Q: What does ML-r2SCAN give for HgCdGeO4 (Cmcm)?
A: The electron band mass is 0.243 mₑ.

Q: What does ML-r2SCAN give for In$_2$MoO$_8$Sn (Cmmm)?
A: The electron band mass is 0.75 mₑ.

Q: What does ML-r2SCAN+U give for Ac$_3$LaO$_{14}$Ti$_4$ (P-1)?
A: The electron band mass is 1.62 mₑ.

Task: estimate the ML-r2SCAN result for MgCu2Si4Se2S8 (P21).
Answer: electron band mass 0.72 mₑ

Q: What does ML-r2SCAN+rVV10 give for Pd4Te3Br4 (P-1)?
A: The electron band mass is 0.70 mₑ.

Task: estimate the ML-r2SCAN+U result for F$_6$K$_2$MgNi (P4/mmm).
Answer: electron band mass 9.8 mₑ

Q: What does ML-r2SCAN+rVV10 give for Br$_2$GdO$_2$Y (P4mm)?
A: The electron band mass is 6.9 mₑ.

Q: What does ML-r2SCAN give for CsNaO$_7$Se$_2$ (P-1)?
A: The electron band mass is 0.71 mₑ.

Task: estimate the ML-r2SCAN+rVV10 result for Sr7Er7SnF39 (Cmmm).
Answer: electron band mass 1.18 mₑ

Q: What does ML-r2SCAN give for AcBi$_2$K$_3$O$_6$ (P-3m1)?
A: The electron band mass is 1.16 mₑ.

Q: What does ML-r2SCAN+U give for C$_2$CaO$_6$Ta (C2/m)?
A: The electron band mass is 4.0 mₑ.

Task: estimate the ML-r2SCAN+rVV10 result for Hf$_2$O$_6$Te (P2$_1$/c).
Answer: electron band mass 1.43 mₑ

Q: What does ML-r2SCAN give for KLiCrO4 (P31c)?
A: The electron band mass is 11.1 mₑ.

Q: What does ML-r2SCAN+rVV10 give for BCsK$_2$S$_3$ (Pmmn)?
A: The electron band mass is 1.62 mₑ.

Task: estimate the ML-r2SCAN result for GeO$_4$Po (I4$_1$/a).
Answer: electron band mass 0.80 mₑ

Task: estimate the ML-r2SCAN+rVV10 result for AuCl$_3$Tl$_4$ (Cmc2$_1$).
Answer: electron band mass 0.41 mₑ